Machine-learning estimates, not calculations

According to surrogate HSE06, Se substituting for Si beside Be in place of one Si atom in 4H-SiC in P63mc (remark: shallow levels aren't counted) has a 0/-1 thermodynamic level (from VBM) of 2.8 eV.

According to surrogate HSE06, Re on Al's site next to interstitial Cu in zinc-blende AlAs in F-43m has a defect-pair binding energy for Re_Al(+1) + Cu_i(+1) → Re_Al–Cu_i(+2) of -0.05 eV.

According to ML-estimated HSE06, the Nb_Zr-Te_O pair in monoclinic ZrO2 has a E_B (neutral) of 0.53 eV.

At the ML-r2SCAN level, Mn migration by the interstitial mechanism in Al2O3 in R-3c (corundum, charge +4) shows a migration barrier of 3.64 eV.

According to ML-HSE06, the nearest-neighbour pair of one Y atom in place of a host Ca atom and Ge at a site normally held by Ca in CaF2 in Fm-3m (remark: shallow levels aren't counted) has a transition level below conduction band (-1/-3) of 0.49 eV.

According to ML-estimated HSE06, the H_i defect paired with Te substituting for O at nearest-neighbour distance in monoclinic HfO2 (remark: shallow levels aren't counted) has a +5/+3 level relative to the VBM of 1.05 eV.

At the estimated HSE06 level, the K interstitial with the F-on-As substitution as its nearest neighbour in zinc-blende GaAs in F-43m shows a neutral complex dissociation energy of 0.78 eV.

According to ML-HSE06, Cl on O's site next to a vacancy of O in bixbyite In2O3 has a fixed-charge binding energy (q = +1) of -0.05 eV.

According to ML-predicted r2SCAN, migration of interstitial Zr in Sc2O3 in Ia-3 (bixbyite, charge +4) has a migration barrier of 2.38 eV.

At the ML-estimated r2SCAN level, Ta(i) in the +2 charge state in La2O3 (hexagonal) shows a long-range migration barrier of 1.67 eV.

At the estimated r2SCAN level, scandium migration by the interstitial mechanism in Y3Al5O12 in Ia-3d (garnet, charge +1) shows a long-range migration barrier of 0.89 eV.

According to ML-estimated r2SCAN, Nb_Zn bound to a nearest-neighbour Zn vacancy [-2] in ZnSe in F-43m (zinc-blende) has a diffusion barrier of 1.61 eV.

According to ML-HSE06, C on O's site next to Y on Hf's site in hafnon, HfSiO4 has a complex binding energy for total charge -2 of -0.52 eV.

At the ML-predicted HSE06 level, a pair made of interstitial vanadium and a Ti-for-Al substitution in wurtzite aluminum nitride in P6_3mc (remark: shallow levels aren't counted) shows a transition level below conduction band (+2/+1) of 2.87 eV.

At the ML-predicted r2SCAN level, Se_O + V_O complex with charge +2 in GeO2 (α-quartz) shows a rate-limiting migration barrier of 2.92 eV.

At the ML-predicted r2SCAN level, interstitial Pt atoms in charge state +2 in BN in P63/mmc (hexagonal) shows a rate-limiting migration barrier of 0.5 eV.

At the ML-estimated HSE06 level, C on O's site next to F on O's site in rutile (TiO2) shows a binding energy for all-neutral constituents of 0.66 eV.

According to ML-estimated HSE06, Re substituting for Zn next to the O vacancy in InGaZnO4 in P2/m (an ordered alloy) has a binding energy with pair and constituents neutral of 0.4 eV.

At the estimated r2SCAN level, Si-site Be with an adjacent Si vacancy in TiSi2 in Fddd (C54) shows a hopping barrier for long-range diffusion of 0.87 eV.

At the ML-estimated HSE06 level, Ge on W's site next to La on W's site in bulk 2H-WSe2 shows a E_B (neutral) of 0.67 eV.

According to ML-predicted HSE06, Ta substituting for W as a nearest neighbour of one La atom in place of a host W atom in tungstenite (WS2) in P63/mmc has a binding energy evaluated at the valence band's top of 0.69 eV.

At the ML-estimated r2SCAN level, rhenium hopping via vacancies in GaN in P63mc (wurtzite, on Ga's site, paired with a vacancy of Ga, charge -2) shows a long-range migration barrier of 2.76 eV.

According to surrogate r2SCAN, interstitial Fe, q = +1 in Si2N2O in Cmc21 (orthorhombic) has a diffusion barrier of 0.48 eV.

According to ML-estimated HSE06, Se on O's site next to interstitial Fe in α-quartz SiO2 in P3221 has a pair binding energy at total charge 0 of 0.4 eV.